Estimated by a model fitted to DFT

ML-HSE06 run on monoclinic HfO2 in P21/c, substitutional nitrogen on the oxygen sublattice next to a vacancy on the oxygen site (remark: shallow levels aren't counted) finished: energy of the 0/-1 transition above the valence band top = 4.38 eV